Surrogate-model predictions

| Crystal | Functional | Work of separation [J m⁻²] |
|---|---|---|
| Fm-3m ZrB12(111) on I4/mcm Zr2Ni(110) | surrogate r2SCAN+rVV10 | 6.83 |